Estimates from a network trained on simulations (not first-principles results):

IrO2(100) (P4_2/mnm) grown on BaTiO3(110) (P4mm) by ML-r2SCAN+rVV10 (remark: this method failed a lab check) → work of interfacial separation 2.11 J/m²
VN(100) (Fm-3m) grown on ZnGa2O4(100) (Fd-3m) by ML-r2SCAN+rVV10 (remark: this method failed a lab check) → work of interfacial separation 1.90 J/m²
Sb2TeSe2(0001) (R3m) grown on AgAuF4(100) (I4/mcm) by ML-r2SCAN+rVV10 (remark: this method failed a lab check) → work of interfacial separation 0.44 J/m²
P6/mmm MgB2(0001) on P42/nmc ZrO2(101) by ML-r2SCAN+rVV10 (remark: this method failed a lab check) → work of interfacial separation 1.63 J/m²
R-3m Y2C(0001) on Amm2 BaTiO3(010) by ML-r2SCAN+rVV10 (remark: this method failed a lab check) → work of interfacial separation 2.24 J/m²
R-3m Ti8C5(0001) on I41/amd ZrSiO4(100) by ML-r2SCAN+rVV10 (remark: this method failed a lab check) → work of interfacial separation 2.46 J/m²
RuAl(110) (Pm-3m) grown on Zr3O(11-23) (R-3c), lattice match 2 by ML-r2SCAN+rVV10 (remark: this method failed a lab check) → work of interfacial separation 4.24 J/m²
I41/amd WB(001) on R-3 ZnSnF6(01-12) by ML-r2SCAN+rVV10 (remark: this method failed a lab check) → work of interfacial separation 0.69 J/m²
CaSnF6(01-12) (R-3) grown on Cu3Au(111) (Pm-3m) by ML-r2SCAN+rVV10 (remark: this method failed a lab check) → work of interfacial separation 0.66 J/m²
Pm-3n Cr3Si(100) on Pm-3m Ca3SnO(110) by ML-r2SCAN+rVV10 (remark: this method failed a lab check) → work of interfacial separation 1.77 J/m²
LiF(100) (Fm-3m) grown on Ru2Si(001) (Pnma) by ML-r2SCAN+rVV10 (remark: this method failed a lab check) → work of interfacial separation 0.47 J/m²
TmTl(111) (Pm-3m) grown on NiWO4(120) (P2/c), lattice match 2 by ML-r2SCAN+rVV10 (remark: this method failed a lab check) → work of interfacial separation 2.95 J/m²